Estimates for ideal, clean interfaces

dihafnium sulfide (0001) [P63/mmc]/Y3Ge5(010) [Fdd2] was studied in surrogate r2SCAN+rVV10, where its ideal work of separation (W_sep) equals 2.85 J/m².
thorium monotelluride (110) [Pm-3m]/sodium bromide (100) [Fm-3m] was studied in surrogate r2SCAN+rVV10 (remark: this method failed a lab check: work of separation), where its ideal work of separation (W_sep) equals 0.43 J/m².
Ru2Si(001) [Pnma]/hafnium monosilicide (110) [Pnma] was studied in surrogate r2SCAN+rVV10, where its ideal work of separation (W_sep) equals 4.51 J/m².
Within surrogate r2SCAN+rVV10, Y3Ge5(011) [Fdd2]/TiIr3(110) [Pm-3m] is found to have an ideal work of separation (W_sep) of 3.94 J/m².